C2/m As2Te3(001) on F-43m ZnTe(100) was studied in ML-r2SCAN+rVV10 with HSE06 band edges, where its valence band discontinuity ΔEv (positive if higher in As2Te3) equals -0.17 eV.

cubic Li3Sb (110) on orthorhombic WO3 (100) was studied in ML-r2SCAN+rVV10 with HSE06 band edges, where its valence band discontinuity ΔEv (positive if higher in Li3Sb) equals 3.24 eV.

Within ML-r2SCAN+rVV10 with HSE06 band edges, monoclinic Nb2O5 (001) on cubic RuSi (100) is found to have a valence band discontinuity ΔEv (positive if higher in Nb2O5) of -3.43 eV.

Within ML-r2SCAN+rVV10 with HSE06 band edges, orthorhombic Y3TaO7 (110) on hexagonal MoS2 (0001), coincidence cell 2 is found to have a valence band discontinuity ΔEv (positive if higher in Y3TaO7) of -1.57 eV.